Surrogate-model predictions

orthorhombic Y3Ge4 (001) grown on cubic Ti3InN (111) by ML-r²SCAN+rVV10 -> work per unit area to separate the interface into two free surfaces 2.49 J m-2
cubic BaMoO3 (110) grown on tetragonal ZnSnP2 (101) by ML-r²SCAN+rVV10 (remark: this method failed a lab check: work of separation) -> work per unit area to separate the interface into two free surfaces 1.1 J m-2
Ca-ended CaTiO3 (010) with a W (110) overlayer by ML-r²SCAN+rVV10 (remark: this method failed a lab check: a work of adhesion's change between two substrates) -> reversible work per unit area to separate the interface into two free surfaces 1.47 J m-2
cubic LaTe (100) grown on GaSe (0001) [P6_3/mmc] by ML-r²SCAN+rVV10 (remark: this method failed a lab check: work of separation) -> work per unit area to separate the interface into two free surfaces 0.48 J m-2
hexagonal CaP (10-10) grown on cubic BaO (100) by ML-r²SCAN+rVV10 -> work per unit area to separate the interface into two free surfaces 0.82 J m-2
cubic YH2 (111) grown on hexagonal Co (10-10) by ML-r²SCAN+rVV10 -> work per unit area to separate the interface into two free surfaces 2.52 J m-2
cubic CoSi2 (110) grown on trigonal Ti3O (10-10) by ML-r²SCAN+rVV10 -> work per unit area to separate the interface into two free surfaces 3.59 J m-2
cubic LaRu2 (111) grown on tetragonal ZnSb2O6 (101) by ML-r²SCAN+rVV10 (remark: this method failed a lab check: work of separation) -> work per unit area to separate the interface into two free surfaces 3.02 J m-2